# Surrogate-model predictions for real and hypothetical materials

crystal, space group, system, theory, remark, result
TiHfAl, P-62m, -, ML-r2SCAN, -, estimated E_gap 0.0 eV
PbWO4, P21/c, -, ML-r2SCAN, -, high-frequency dielectric constant ε_∞ (r2SCAN) 4.8
BiSb3Se6, I212121, (012) surface, ML-r2SCAN+rVV10, -, specific surface energy 0.3 J/m²
"glassy Y2O3-SiO2-TiO2 (32.5 mol% Y2O3 and 21.2 mol% TiO2, balance SiO2)", -, -, ML-r2SCAN, a learned potential made the glass, estimated band gap including tail states 3.5 eV
"HfZrO4(101) [P-1] [baddeleyite (-101)] covered by In2O3(110) [Ia-3], lattice match 2", -, -, ML-r2SCAN+rVV10 with HSE06 band edges, -, E_v(In2O3) - E_v(HfZrO4) -0.2 eV
ZnSnF4, Pnna, -, ML-HSE06, -, estimated E_gap 4.3 eV
ZnCdSe (Zn fraction 0.1875)/GaAsSb (Sb fraction 0.75) heterostructure on a (001) In0.625Al0.375As substrate, -, -, ML-HSE06 + SOC, this method failed a lab check, E_c(GaAs0.25Sb0.75) - E_c(Zn0.1875Cd0.8125Se) 0.5 eV
glassy S65Ge32Si3, -, -, ML-r2SCAN+D3, a learned potential made the glass, estimated band gap E_g excluding band-tail states 2.3 eV